MgZrSb2 (P-3m1) was studied in ML-r2SCAN+rVV10, where its bulk modulus equals 67 GPa.
Within ML-r2SCAN+rVV10, yttrium tantalate (Cmc21) is found to have a modulus of rigidity (G) of 77 GPa.
C12H14N4O4 (P-1) was studied in ML-r2SCAN+rVV10, where its effective mass of electrons equals 5.2 mₑ.
A single indium impurity atom in face-centered cubic zinc was studied in ML-r²SCAN, where its solution energy E_sol (elemental solute reference) equals 0.52 eV.
Within an ML model of a dielectric-dependent hybrid with spin–orbit coupling, SrSnO3/KTa0.25Nb0.75O3, (001) orientation, at the in-plane lattice constant of K0.5Ag0.5TaO3 (remark: this method failed a lab check) is found to have a conduction-band offset (KTa0.25Nb0.75O3 minus SrSnO3) of -0.92 eV.
Within ML-r²SCAN, K2Gd2Sc2SeO10 (P21/c) is found to have a formation energy from the elements of -2.73 eV/atom.
BaTiO3/PbTiO3, (001) orientation, at the in-plane lattice constant of PrScO3 was studied in an ML model of a dielectric-dependent hybrid with spin–orbit coupling (remark: this method failed a lab check), where its conduction-band offset (PbTiO3 minus BaTiO3) equals 0.03 eV.
LaTa on amorphous ZrO2 was studied in ML-r²SCAN (remark: a learned potential made the glass), where its unrelaxed work of separation equals 3.37 J m⁻².
Within ML-r2SCAN+rVV10, C20H16V4O16Pr2 (P-1) is found to have a hole mass of 16.9 mₑ.
K3B6O10Cl (R3m) was studied in ML-r²SCAN, where its high-frequency dielectric constant equals 2.44.
Within ML-r2SCAN+rVV10, Sr2CaSbAs (Cmc21) (at 300 K) is found to have an isotopically pure lattice thermal conductivity of 1.43 W m-1 K-1.
Within ML-r2SCAN+rVV10 with HSE06 band edges, Fm-3m CaF2 (110)/I-42d CuGaS2 (110), fit 2 is found to have a valence-band offset (CaF2 minus CuGaS2) of -4.91 eV.